# Output of a DFT surrogate (not first-principles results)

F6 Fe1 Sr1 Zn1 (#5) | ML-r2SCAN+U and HSE06 | highest piezoelectric d constant for shear deformation 8.1 pC/N